ML-r2SCAN gives CaTi2NbIn2 (space group P4/mmm) a reflectance at 633 nm of 54 %.

ML-r2SCAN predicts that Pt2O (space group Fd-3m) has a reflectance at 633 nm of 51 %.

ML-r2SCAN predicts that Ca5YIn6 (space group Immm) has a reflectance at 633 nm of 60 %.

ML-r2SCAN gives Mg8RhAg2 (space group Immm) a reflectance at 633 nm of 61 %.

ML-r2SCAN predicts that Ca2Tm5Pd9S20 (space group I4_1/a) has a reflectance at 633 nm of 37 %.

ML-r2SCAN predicts that Al14ZnIn6Rh3 (space group R-3m) has a reflectance at 633 nm of 66 %.

ML-r2SCAN+U predicts that NaV6O13 (space group C2/m) has a reflectance at 633 nm of 18 %.

ML-r2SCAN predicts that PtPdCdAl (space group P4mm) has a reflectance at 633 nm of 67 %.